Rough figures, taken from calculations and perturbed at random.

System: C on O's site next to a vacancy of O in HfO2 (Pca21); functional: approximate r2SCAN; metastable ε(−/0) − Ev: 3.64 eV.
In approximate r2SCAN, the metastable ε(3−/2−) − Ev associated with the complex formed by a Ca-on-Al substitution and a Si-on-Al substitution in α-Al2O3 is 7.43 eV.
Q: What is the approximate HSE06 metastable ε(2+/3+) − Ev for the complex formed by a C-on-O substitution and a Ti-on-Zr substitution in monoclinic ZrO2? A: 2.37 eV.
The approximate r2SCAN prediction for the metastable ε(3−/2−) − Ev of Ca on Ga's site next to a vacancy of Ga in wurtzite GaN (P63mc) (remark: Ca_Ga–v_Ga can rearrange into a lower defect) is 2.3 eV.
